These calculated values have been blurred a little, so none is exact.

Property: three-dimensional diffusion barrier (upper limit); system: diffusion of the Ta_Hf-V_Hf complex in polar orthorhombic HfO2 (Pca21, orthorhombic, charge state -3); approximate r2SCAN meta-GGA value: 4.4 eV.
Approximate r2SCAN meta-GGA three-dimensional diffusion barrier (upper limit) for interstitial tungsten (W_i) diffusion in polar orthorhombic HfO2 (Pca21, orthorhombic, charge state +6): 3.3 eV.
In the approximate r2SCAN meta-GGA description of diffusion of the O_N-V_N complex in β-N4Si3 (P63/m, hexagonal, charge state +2) (remark: At the highest saddle the closed shell isn't the lowest electronic state), the three-dimensional diffusion barrier (upper limit) is 5.22 eV.
Within the approximate r2SCAN meta-GGA approximation, the three-dimensional diffusion barrier (upper limit) for diffusion of the C_O-V_O complex in monoclinic HfO2 (P21/c, monoclinic, charge state 0) takes the value about 3.06 eV.
The value we adopt for the approximate r2SCAN meta-GGA three-dimensional diffusion barrier (upper limit) of Sn migration by the interstitial mechanism in HfO2 (P21/c, monoclinic, charge +4) is 2.86 eV.
